Q: What does an ML model of a dielectric-dependent hybrid + spin-orbit coupling give for the β-AlGaO₃/β-(AlₓIn₁₋ₓ)₂O₃ (x = 0.75) heterojunction, coherently strained to (010)-oriented β-Ga₂O₃ (remark: this method failed a lab check)?
A: The hole barrier from the first layer into the second is 0.2 eV.

Q: What does an ML model of a dielectric-dependent hybrid + spin-orbit coupling give for the BaₓPb₁₋ₓZrO₃ (x = 0.5)/PbSnₓTi₁₋ₓO₃ (x = 0.75) heterojunction, coherently strained to (001)-oriented Ba₀.₅Pb₀.₅HfO₃ (remark: this method failed a lab check)?
A: The hole barrier from the first layer into the second is 0.0 eV.

Q: What does an ML model of a dielectric-dependent hybrid + spin-orbit coupling give for KTaO3/Ba0.5Sr0.5Hf0.25Ti0.75O3 on LaYO3(001) (remark: this method failed a lab check)?
A: The hole barrier from the first layer into the second is -0.1 eV.

Task: estimate the ML model of a dielectric-dependent hybrid + spin-orbit coupling result for the β-Al₁.₂₅In₀.₂₅Ga₀.₅O₃/β-Al₀.₂₅In₀.₅Ga₁.₂₅O₃ heterojunction, coherently strained to (2̄01)-oriented β-Al₀.₂₅Ga₁.₇₅O₃ (remark: this method failed a lab check).
Answer: hole barrier from the first layer into the second -0.5 eV